At the ML-hybrid DFT (HSE06) level, BaSr<sub>2</sub>Ge<sub>2</sub>Sn<sub>2</sub> (Immm) shows a predicted energy band gap of 0.00 eV.
At the ML-hybrid DFT (HSE06) level, Te<sub>3</sub>SeF<sub>24</sub> (I4<sub>1</sub>md) shows a predicted energy band gap of 5.54 eV.
According to ML-hybrid DFT (HSE06), GaSrGeH (P3m1) has a predicted energy band gap of 1.02 eV.
According to ML-hybrid DFT (HSE06), perovskite GaDyO<sub>3</sub> (remark: 4f levels left out) has a predicted energy band gap of 5.92 eV.
At the ML-hybrid DFT (HSE06) level, Cs3PbHfSe4I (P41) shows a predicted energy band gap of 3.25 eV.
According to ML-G0W0 with spin-orbit coupling, PuLi<sub>8</sub>S<sub>6</sub> (P-4m2) has a predicted energy band gap of 2.58 eV.
According to ML-hybrid DFT (HSE06), W<sub>16</sub>Zr<sub>7</sub>SbO<sub>64</sub> (R3) has a predicted energy band gap of 1.94 eV.
At the ML-hybrid DFT (HSE06) level, MoNiO<sub>4</sub> (C2/c) shows a predicted energy band gap of 3.60 eV.
According to ML-hybrid DFT (HSE06), CsB<sub>5</sub>O<sub>8</sub> (P1) has a predicted energy band gap of 7.43 eV.
At the ML-hybrid DFT (HSE06) level, Bi2Ti3Se6 (P63/mcm) shows a predicted energy band gap of 0.00 eV.
At the ML-hybrid DFT (HSE06) level, Pb<sub>3</sub>SrSe<sub>4</sub> (P4/nmm) shows a predicted energy band gap of 1.07 eV.
At the ML-G0W0 with spin-orbit coupling level, In2Ga2HgSb4Se (Pmn21) shows a predicted energy band gap of 0.21 eV.
According to ML-GW (G0W0@HSE06), Cd<sub>2</sub>Eu<sub>5</sub>Sb<sub>5</sub>F (Cmcm) has a predicted energy band gap of 0.48 eV.
According to ML-hybrid DFT (HSE06), Ca<sub>2</sub>NF (R3m) has a predicted energy band gap of 2.92 eV.
According to ML-hybrid DFT (HSE06), Zr<sub>2</sub>LaNaSe<sub>6</sub> (Pmn2<sub>1</sub>) has a predicted energy band gap of 1.23 eV.
According to ML-hybrid DFT (HSE06), NbSbO4 (Cc) has a predicted energy band gap of 3.64 eV.
According to ML-G0W0 with spin-orbit coupling, CaBaCsH<sub>3</sub>S (I4mm) has a predicted energy band gap of 4.58 eV.
According to ML-hybrid DFT (HSE06), BiAg<sub>8</sub>Ga<sub>3</sub>Se<sub>12</sub> (P-6m2) has a predicted energy band gap of 0.00 eV.
At the ML-hybrid DFT (HSE06) level, Pt<sub>3</sub>Pd<sub>2</sub>Ir<sub>4</sub>Zr<sub>3</sub> (P4/mmm) shows a predicted energy band gap of 0.00 eV.
According to ML-hybrid DFT (HSE06), Zn<sub>3</sub>Na<sub>2</sub>Rb<sub>2</sub>F<sub>10</sub> (I4) has a predicted energy band gap of 6.42 eV.
According to ML-hybrid DFT (HSE06), RaSr3SbPtO13 (R3m) has a predicted energy band gap of 0.35 eV.
At the ML-hybrid DFT (HSE06) level, K4Sc3Nb12AlSe32 (P-62m) shows a predicted energy band gap of 0.00 eV.
At the ML-hybrid DFT (HSE06) level, SrPbW2Se8 (I-4) shows a predicted energy band gap of 1.51 eV.
At the ML-hybrid DFT (HSE06) level, Ta<sub>4</sub>H<sub>16</sub>I<sub>4</sub>P<sub>2</sub>O<sub>2</sub>Sn (P2<sub>1</sub>/c) shows a predicted energy band gap of 1.94 eV.